Estimated by a model fitted to DFT

formula & method & remark & result \\
\hline
monoclinic TaSb$_{2}$(001)/hexagonal AlN(10$\bar{1}$0) junction & ML-estimated r2SCAN+rVV10 & this method failed a lab check: work of separation & ideal work of separation (W$_{sep}$) 2.71 J/m2 \\
Pm-3m ScAl3(110) on I4/mmm Rb2HgO2(101) & ML-estimated r2SCAN+rVV10 & this method failed a lab check: work of separation & ideal work of separation (W$_{sep}$) 0.71 J/m2 \\
orthorhombic V$_{2}$B$_{3}$(010)/α2-Ti$_{3}$Al(0001) junction & ML-estimated r2SCAN+rVV10 & - & ideal work of separation (W$_{sep}$) 4.79 J/m2 \\
Au(111)/Li-ended LiAlO$_{2}$(101) interface & ML-estimated r2SCAN+rVV10 & this method failed a lab check: a work of adhesion's change between two substrates & separation work 0.55 J/m2 \\
orthorhombic RuB$_{2}$(100)/α-Pt$_{2}$Si(100) junction & ML-estimated r2SCAN+rVV10 & - & ideal work of separation (W$_{sep}$) 3.6 J/m2 \\
anti-ThCr2Si2-type La$_{2}$BiO$_{2}$(101)/rhombohedral NaLuS$_{2}$(10$\bar{1}$4) junction & ML-estimated r2SCAN+rVV10 & this method failed a lab check: work of separation & ideal work of separation (W$_{sep}$) 0.92 J/m2 \\
bcc Nb(110)/cubic CoGa(110) junction & ML-estimated r2SCAN+rVV10 & - & ideal work of separation (W$_{sep}$) 4.22 J/m2 \\
cubic HfO$_{2}$(111)/rhombohedral B$_{6}$P(0001) junction & ML-estimated r2SCAN+rVV10 & - & ideal work of separation (W$_{sep}$) 2.18 J/m2 \\
rhombohedral Bi(0001)/cubic AlP(111)A junction & ML-estimated r2SCAN+rVV10 & this method failed a lab check: work of separation & ideal work of separation (W$_{sep}$) 0.68 J/m2 \\
tetragonal Sn(110)/orthorhombic BaBr$_{2}$(001) junction & ML-estimated r2SCAN+rVV10 & this method failed a lab check: work of separation & ideal work of separation (W$_{sep}$) 0.39 J/m2 \\
rhombohedral ZnGeO$_{3}$(0001)/tetragonal PbTiO$_{3}$(100) junction & ML-estimated r2SCAN+rVV10 & - & ideal work of separation (W$_{sep}$) 1.29 J/m2 \\
cubic BAs(100)/tetragonal RuIn$_{3}$(001) junction & ML-estimated r2SCAN+rVV10 & - & ideal work of separation (W$_{sep}$) 1.77 J/m2 \\